# Predictions of a model fitted to DFT for known or invented materials

germanium in copper at 800 K by ML-r2SCAN -> grain-boundary segregation free energy ΔG_seg -0.38 eV
zirconium in titanium at 650 K by ML-r2SCAN -> grain-boundary segregation free energy ΔG_seg -0.16 eV